ML-HSE06 gives P on Al's site in Sr3AlP3 (Pnma) (remark: further charges may be stable) a transition level above valence band (+1/0) of 0.75 eV.

ML-r2SCAN+rVV10 with HSE06 band edges predicts that the PbO (001)–Sn (100) interface has an electron barrier of 1.00 eV.